Machine-learning estimates, not calculations

* zinc-blende ZnSe, tin replacing a zinc atom paired with a hydrogen atom at an interstitial site: ML-HSE06 equilibrium binding energy at mid-gap 0.49 eV